Calculated results with some random noise added

formula; case; method; remark; distance of the +2/+1 level below the conduction band [eV]
rhombohedral LaAlO3; vacancy of Al next to a vacancy of O; approximate HSE06; "the host may rearrange around v_Al–v_O(+2); the host may rearrange around v_Al–v_O(+1)"; 4.38